Estimated by a model fitted to DFT

Task: estimate the ML-predicted r2SCAN+rVV10 result for iron diphosphide (010)/magnesium stannide (111).
Answer: work of separation 1.1 J/m²

Task: estimate the ML-predicted r2SCAN+rVV10 result for Gd<sub>2</sub>BiO<sub>2</sub>(001)/CZTS(001) (remark: this method failed a lab check: work of separation).
Answer: work of separation 3 J/m²